Machine-learning estimates, not calculations

| formula | theory | remark | ideal work of separation (W_sep) [J m⁻²] |
|---|---|---|---|
| cubic Co2MnAl(110) grown on orthorhombic Sb2S3(100) | surrogate r²SCAN+rVV10 | this method failed a lab check: work of separation | 1.7 |
| I4/mmm TiAl3(112) on Fm-3m Pt(100) | surrogate r²SCAN+rVV10 | - | 5.3 |